Estimates for ideal, clean interfaces

Compound & Functional & Work of separation [J m⁻²] \\
\hline
Mo$_2$N (100) on top of hexagonal NbN (10$\bar{1}$0) & ML-estimated r2SCAN+rVV10 & 4.1 \\
hexagonal NbN (10$\bar{1}$1) on top of Zr$_5$Ge$_3$ (10$\bar{1}$0) & ML-estimated r2SCAN+rVV10 & 3.5 \\